Compound  Symmetry  Method  CBM effective mass [mₑ]
BHSe  C2/m, no. 12  ML-r2SCAN+rVV10  0.50
MgThSe3  Cmcm, no. 63  ML-DFT-r2SCAN  0.75
Ag3AsS4  I-42m, no. 121  ML-DFT-r2SCAN  0.165
Cu3AgP8  P2_1/c, no. 14  ML-r2SCAN, without spin-orbit coupling, over all directions  0.45
BaYbFe2O5  Pmma  ML-r2SCAN+U  6.5
Na3Hf2F14  P-1  ML-DFT-r2SCAN  27.4
KNbN2  Pbca, no. 61  ML-DFT-r2SCAN  1.16
Sr3B3SbH10N4  Pnma  ML-r2SCAN+rVV10  1.23
LiTiPtTl  F-43m, no. 216  ML-r2SCAN+rVV10  1.84
ZrMoO4  I4_1/amd, no. 141  ML-r2SCAN+U  1.20
Na2Mn2(La2O4)3·2H2O  P2_1/c, no. 14  ML-r2SCAN+rVV10  4.1
CsLa2CuSe4  Cmcm, no. 63  ML-r2SCAN+rVV10  0.70
K2YMoO4(PO4)  Ibca, no. 73  ML-DFT-r2SCAN  5.3
C11H14PtBr4NOS  P-1  ML-r2SCAN+rVV10  4.2
LiIn2Si2N5  P21  ML-DFT-r2SCAN  0.32
AgY2SbO6  R3, no. 146  ML-DFT-r2SCAN  0.46